Machine-learning estimates, not calculations

surrogate r²SCAN+rVV10 run on CuAlSe2 (101) grown on K2S (111) finished: work of separation = 0.4 J/m²
surrogate r²SCAN+rVV10 run on LaH2 (111) grown on Ti2C (111) finished: work of separation = 2.4 J/m²
surrogate r²SCAN+rVV10 run on tetragonal GeO2 (100) grown on Bi2Te3 (0001) finished: work of separation = 0.2 J/m²
surrogate r²SCAN+rVV10 run on AlTi4N3 (0001) grown on NdHg (111) finished: work of separation = 2.8 J/m²
surrogate r²SCAN+rVV10 run on Nb6C5 (110) grown on Co2FeAl (111) finished: work of separation = 4.4 J/m²
surrogate r²SCAN+rVV10 run on Hf5Ge3 (10-11) grown on Zr5Al3C (10-11) finished: work of separation = 4.1 J/m²
surrogate r²SCAN+rVV10 run on MnSe (100) grown on Bi2Te2Se (0001) finished: work of separation = 0.4 J/m²
surrogate r²SCAN+rVV10 run on Rb2Se (110) grown on SrHfO3 (001) finished: work of separation = 0.8 J/m²
surrogate r²SCAN+rVV10 run on Os (0001) grown on TaB2 (0001) finished: work of separation = 6.1 J/m²
surrogate r²SCAN+rVV10 run on Li(110) on Ta2B(101) (CuAl2 structure) (remark: this method has passed no lab check, and failed one on pairs that react) finished: work of separation = 2.3 J/m²
surrogate r²SCAN+rVV10 run on P4/mmm BaNb4O6(001) on P63/mmc Be(0001) finished: work of separation = 1.3 J/m²
surrogate r²SCAN+rVV10 run on Fm-3m K2S(111) on F-43m ZnTe(111)B finished: work of separation = 0.6 J/m²
surrogate r²SCAN+rVV10 run on Nb(110) on TiSi(210) (FeB structure) (remark: this method has passed no lab check, and failed one on pairs that react) finished: work of separation = 3.7 J/m²
surrogate r²SCAN+rVV10 run on TaSb2 (10-1) grown on Ni2Si (001) finished: work of separation = 2.5 J/m²
surrogate r²SCAN+rVV10 run on BaO2 (001) grown on NaInS2 (10-14) finished: work of separation = 0.8 J/m²
surrogate r²SCAN+rVV10 run on Ta5B6 (111) grown on Re (10-10) finished: work of separation = 5 J/m²
surrogate r²SCAN+rVV10 run on Ni3Sn4 (100) grown on IrSi (101) finished: work of separation = 2.9 J/m²
surrogate r²SCAN+rVV10 run on Pb(001) on Ta3N5(011) (pseudobrookite structure) (remark: this method failed its lab check) finished: work of separation = 0.7 J/m²
surrogate r²SCAN+rVV10 run on HfTe2 (0001) grown on MgB2 (0001) finished: work of separation = 0.6 J/m²
surrogate r²SCAN+rVV10 run on ZrIr3 (100) grown on Ir3Si4 (100) finished: work of separation = 5.6 J/m²
surrogate r²SCAN+rVV10 run on Fm-3m Au(111) on P21/m Ir4Si5(001) finished: work of separation = 2.4 J/m²
surrogate r²SCAN+rVV10 run on ZnP2 (001) grown on InF3 (10-14) finished: work of separation = 1 J/m²
surrogate r²SCAN+rVV10 run on TbAs (100) grown on ZnSe (100) (remark: this method failed a lab check: work of separation) finished: work of separation = 1 J/m²
surrogate r²SCAN+rVV10 run on Cu2CdGeTe4 (001) grown on RbSmS2 (10-14) finished: work of separation = 0.6 J/m²